Machine-learning estimates, not calculations

{"compound": "bcc Cr(100) grown on cubic KNiF3(100)", "method": "ML-predicted r²SCAN+rVV10", "remark": "this method failed a lab check: work of separation", "work of separation [J/m²]": 0.97}
{"compound": "hexagonal TaB2(10-11) grown on orthorhombic BaAg2(011)", "method": "ML-predicted r²SCAN+rVV10", "work of separation [J/m²]": 1.47}
{"compound": "face-centered cubic Au(111) grown on cubic TiIr3(111)", "method": "ML-predicted r²SCAN+rVV10", "work of separation [J/m²]": 3.37}
{"compound": "sulvanite-type Cu3VSe4(100) grown on orthorhombic FeP2(101)", "method": "ML-predicted r²SCAN+rVV10", "work of separation [J/m²]": 1.23}
{"compound": "tetragonal Zr2Ni(101) grown on γ-Ni(110)", "method": "ML-predicted r²SCAN+rVV10", "work of separation [J/m²]": 4.56}
{"compound": "D8m W5Si3(101) grown on rhombohedral Ti5Al2C3(0001)", "method": "ML-predicted r²SCAN+rVV10", "work of separation [J/m²]": 4.55}
{"compound": "Cu3Au-type NbIr3(110) grown on body-centered cubic Mo(111)", "method": "ML-predicted r²SCAN+rVV10", "work of separation [J/m²]": 5.98}
{"compound": "tetragonal TaMoN(001) grown on GdFeO3-type SrRuO3(010)", "method": "ML-predicted r²SCAN+rVV10", "work of separation [J/m²]": 1.96}